Estimates for ideal, clean interfaces

Formula; Functional; Work of separation per unit area [J m⁻²]
rock-salt NiO(100)/cubic CaO(100) stack; ML-estimated r²SCAN+rVV10; 0.73
hexagonal LaCu2(0001)/hexagonal V2AlC(0001) stack; ML-estimated r²SCAN+rVV10; 3.72